Rough figures, taken from calculations and perturbed at random

Q: What does approximate r²SCAN give for aluminum interstitial migration in wurtzite ZnO in P6$_{3}$mc (charge state +3) (remark: In r2SCAN a form with the displaced host atom further from the guest, or the host further rearranged, lies up to 0.3 eV below the lowest compact form)?
A: The migration barrier (within the (0 0 1) plane) is 1.28 eV.

Task: estimate the approximate r²SCAN result for phosphorus interstitial migration in zinc-blende CdTe in F$\bar{4}$3m (charge state +1) (remark: At the highest saddle the closed shell isn't the lowest electronic state).
Answer: migration barrier (in all three dimensions) 0.38 eV

Q: What does approximate r²SCAN give for gold interstitial migration in monoclinic HfO$_{2}$ in P2$_{1}$/c (charge state -1) (remark: The r2SCAN search in 96 sites also met a path whose top is at only about 1.6 eV)?
A: The migration barrier (within the (1 0 0) plane) is 2.58 eV.

Q: What does approximate r²SCAN give for sodium interstitial migration in corundum Al$_{2}$O$_{3}$ in R$\bar{3}$c (charge state +1)?
A: The migration barrier (within the (0 0 1) plane) is 2.65 eV.

Task: estimate the approximate r²SCAN result for Sn migration by the interstitial mechanism in Si3N4 in P63/m (β-phase, charge 0).
Answer: migration barrier (along [0 0 1]) 0.22 eV

Q: What does approximate r²SCAN give for aluminum interstitial migration in ordered zinc-blende SiGe in F$\bar{4}$3m (charge state +1) (remark: At the highest saddle the closed shell isn't the lowest electronic state; If the spin changes on the way, to 2 unpaired electrons, the barrier in r2SCAN could be as low as 1.22 eV)?
A: The migration barrier (in all three dimensions) is 1.93 eV.

Q: What does approximate r²SCAN give for Al migration by the interstitial mechanism in GaAs in F-43m (zinc-blende, charge +1)?
A: The migration barrier (in all three dimensions) is 1.16 eV.

Task: estimate the approximate r²SCAN result for hafnium interstitial migration in cuprite Cu$_{2}$O in Pn$\bar{3}$m (charge state +2) (remark: At the lowest form or the saddle a carrier is only weakly bound, and spreads over much of the supercell; The lowest form's or the saddle's largest moves, in the smaller cell and then in HSE06, add up to over 0.8 Å, so HSE06's value is less sure; At the highest saddle the closed shell isn't the lowest electronic state).
Answer: migration barrier (in all three dimensions) 0.4 eV

Task: estimate the approximate r²SCAN result for zirconium interstitial migration in bixbyite Y$_{2}$O$_{3}$ in Ia$\bar{3}$ (charge state +2) (remark: If the spin changes on the way, to 2 unpaired electrons, the barrier in r2SCAN could be as low as 2.01 eV; If the spin changes on the way, to 2 unpaired electrons, the barrier in HSE06 could be as low as 1.94 eV).
Answer: migration barrier (in all three dimensions) 2.34 eV

Q: What does approximate HSE06 give for iron interstitial migration in zinc-blende BN in F$\bar{4}$3m (charge state 0, unpaired electrons: 2)?
A: The migration barrier (in all three dimensions) is 0.66 eV.

Task: estimate the approximate r²SCAN result for migration of the $\mathrm{Sr_{Ge}}$–$\mathrm{V_{Ge}}$ pair in rutile GeO$_{2}$ in P4$_{2}$/mnm (charge state -6) (remark: The guest and the vacancy have formal charges of one sign, so they may repel, and be kept together only by the definition).
Answer: migration barrier (along [1 1 0]) 2.31 eV

Q: What does approximate HSE06 give for cobalt interstitial migration in rutile SnO$_{2}$ in P4$_{2}$/mnm (charge state +2, unpaired electrons: 3)?
A: The migration barrier (along [0 0 1]) is 0.22 eV.

Q: What does approximate r²SCAN give for Si migration by the interstitial mechanism in LaAlO3 in R-3c (rhombohedral, charge 0) (remark: r2SCAN's barrier changed by -0.34 eV from the smaller supercell to the larger, so it may not be converged in the cell's size)?
A: The migration barrier (in all three dimensions) is 1.79 eV.

Q: What does approximate r²SCAN give for W migration by the interstitial mechanism in InGaZnO4 in P2/m (ordered crystalline, charge +4) (remark: In r2SCAN a form with the displaced host atom further from the guest, or the host further rearranged, lies up to 0.8 eV below the lowest compact form)?
A: The migration barrier (along [0 1 0]) is 1.22 eV.

Task: estimate the approximate HSE06 result for migration of the $\mathrm{B_{C}}$–$\mathrm{V_{C}}$ pair in diamond-cubic C in Fd$\bar{3}$m (charge state -2, unpaired electrons: 1).
Answer: migration barrier (in all three dimensions) 4.37 eV

Q: What does approximate r²SCAN give for Si migration by the interstitial mechanism in YF3 in Pnma (orthorhombic, charge +4) (remark: 1 of the search's elastic bands or relaxations gave no result, which could hide a lower path)?
A: The migration barrier (along [0 1 0]) is 2.56 eV.

Q: What does approximate r²SCAN give for vanadium interstitial migration in diamond-cubic Si in Fd$\bar{3}$m (charge state +2, unpaired electrons: 3)?
A: The migration barrier (in all three dimensions) is 1.15 eV.

Q: What does approximate r²SCAN give for helium interstitial migration in bcc Nb in Im$\bar{3}$m?
A: The migration barrier (in all three dimensions) is 0.25 eV.

Task: estimate the approximate HSE06 result for hydrogen interstitial migration in bulk 2H-MoS$_{2}$ in P6$_{3}$/mmc (charge state -1).
Answer: migration barrier (within the (0 0 1) plane) 0.09 eV

Task: estimate the approximate r²SCAN result for migration of the $\mathrm{Mo_{Ti}}$–$\mathrm{V_{Ti}}$ pair in hcp Ti in P6$_{3}$/mmc.
Answer: migration barrier (in all three dimensions) 1.01 eV

Q: What does approximate r²SCAN give for germanium interstitial migration in zinc-blende ZnSe in F$\bar{4}$3m (charge state 0)?
A: The migration barrier (in all three dimensions) is 0.95 eV.

Q: What does approximate r²SCAN give for sulfur interstitial migration in bulk 2H-WSe$_{2}$ in P6$_{3}$/mmc (charge state 0)?
A: The migration barrier (within the (0 0 1) plane) is 0.7 eV.

Q: What does approximate r²SCAN give for fluorine interstitial migration in C54 TiSi$_{2}$ in Fddd?
A: The migration barrier (along [3 0 -1]) is 0.51 eV.

Q: What does approximate HSE06 give for migration of the $\mathrm{S_{O}}$–$\mathrm{V_{O}}$ pair in tetragonal SnO in P4/nmm (charge state 0) (remark: The lowest form's or the saddle's largest moves, in the smaller cell and then in HSE06, add up to over 0.8 Å, so HSE06's value is less sure)?
A: The migration barrier (within the (0 0 1) plane) is 0.85 eV.

Task: estimate the approximate r²SCAN result for Cl migration by the interstitial mechanism in Ga2O3 in C2/m (β-phase, charge +1).
Answer: migration barrier (along [0 1 0]) 0.13 eV

Q: What does approximate r²SCAN give for tungsten interstitial migration in zinc-blende ZnS in F$\bar{4}$3m (charge state 0) (remark: The program warned of excitonic_instability at the lowest form or on the highest hop, so an electronic state may not be the lowest; At the highest saddle the closed shell isn't the lowest electronic state; If the spin changes on the way, to 4 unpaired electrons, the barrier in r2SCAN could be as low as 0.61 eV; If the spin changes on the way, to 4 unpaired electrons, the barrier in HSE06 could be as low as 0.64 eV; If the spin changes on the way, to 2 unpaired electrons, the barrier in r2SCAN in the smaller cell could be as low as 0.98 eV)?
A: The migration barrier (in all three dimensions) is 1.83 eV.

Q: What does approximate HSE06 give for indium interstitial migration in rock-salt MgO in Fm$\bar{3}$m (charge state +1)?
A: The migration barrier (in all three dimensions) is 1.42 eV.

Q: What does approximate r²SCAN give for germanium interstitial migration in anatase TiO$_{2}$ in I4$_{1}$/amd (charge state +4)?
A: The migration barrier (in all three dimensions) is 1.96 eV.

Task: estimate the approximate HSE06 result for boron interstitial migration in zinc-blende GaP in F$\bar{4}$3m (charge state +1).
Answer: migration barrier (in all three dimensions) 1 eV

Task: estimate the approximate r²SCAN result for helium interstitial migration in zinc-blende BAs in F$\bar{4}$3m (charge state 0).
Answer: migration barrier (in all three dimensions) 1.22 eV

Task: estimate the approximate r²SCAN result for migration of the $\mathrm{As_{Si}}$–$\mathrm{V_{Si}}$ pair in orthorhombic NiSi in Pnma.
Answer: migration barrier (along [0 1 0]) 1.38 eV

Q: What does approximate r²SCAN give for migration of the $\mathrm{B_{Ga}}$–$\mathrm{V_{Ga}}$ pair in zinc-blende GaSb in F$\bar{4}$3m (charge state -3)?
A: The migration barrier (in all three dimensions) is 2.66 eV.